ML estimates for real and hypothetical materials.

amorphous Ta61Si39 oxynitride with 50% N by ML-r2SCAN with HSE06's shift (remark: a learned potential made the glass; this method failed a lab check) => estimated Tauc-plot optical bandgap 3.35 eV
TiV6CN3 (space group Cmmm) by ML-r²SCAN => Drude plasma frequency 3.54 eV
Nb3Os on Si(111), with segregated F by ML-r2SCAN with HSE06 band edges (remark: this method failed a lab check) => barrier height Φ_Bn 0.41 eV
LiYTe2 (space group R-3m, No. 166), (12-32) surface, from the bulk band edges by ML-HSE => VBM depth below vacuum 5.17 eV
Sc11Ge2Te4S2 (space group P4/mmm, No. 123), (102) surface by ML-r²SCAN => surface energy per unit area 0.81 J/m²
amorphous B-Al-Ti-O (cation ratio B:Al:Ti = 70:15:15) by ML-r2SCAN+rVV10 (remark: a learned potential made the glass) => material density 2.31 g/cm3
BiVO4 (space group Cc, No. 9), (110) surface by ML-r²SCAN => VBM depth below vacuum 6.83 eV
LiGaTi2O6 (space group R3, No. 146), (0001) surface by ML-r²SCAN => surface energy per unit area 0.89 J/m²
GeSiO4 (space group P3_121, No. 152), H at an interstitial site (H_i) by an ML model of the study of a defect (r2SCAN, against HSE06's band edges) (remark: further charges may be stable) => E_f(defect) at E_F = (E_V + E_C)/2 for the most favorable chemical potentials 0.90 eV
ScMg2Ni9 (space group R-3m, No. 166) by ML-r2SCAN, quasi-harmonic to first order => r²SCAN orientation-averaged coefficient of linear thermal expansion at 300 K 11.4 ×10⁻⁶ K⁻¹
YIn on top of InAlAs2(001) by ML-r²SCAN => specific interface energy γ_i -0.77 J/m²
Ti4NbS4 (space group I4/m, No. 87) by ML-r²SCAN => intrinsic resistivity at 300 K 84 μΩ-cm